Values estimated by a neural network for possibly hypothetical materials:

Within ML-r²SCAN, Li in Ir at 850 K is found to have a grain-boundary segregation free energy ΔG_seg of -0.3 eV.

Within ML-r²SCAN, Zr in Pt at 400 K is found to have a grain-boundary segregation free energy ΔG_seg of -0.3 eV.

Within ML-r²SCAN, O-doped Ag at 400 K is found to have a grain-boundary segregation free energy ΔG_seg of -0.4 eV.

Pd-doped W at 850 K was studied in ML-r²SCAN, where its grain-boundary segregation free energy ΔG_seg equals -1.5 eV.

Within ML-r²SCAN, Bi-doped Co at 550 K is found to have a grain-boundary segregation free energy ΔG_seg of -1.1 eV.

Within ML-r²SCAN, Cd-doped Cu at 850 K is found to have a grain-boundary segregation free energy ΔG_seg of -0.5 eV.

Within ML-r²SCAN, I-doped Al at 400 K is found to have a grain-boundary segregation free energy ΔG_seg of -1.8 eV.

Al in W at 450 K was studied in ML-r²SCAN, where its grain-boundary segregation free energy ΔG_seg equals -0.6 eV.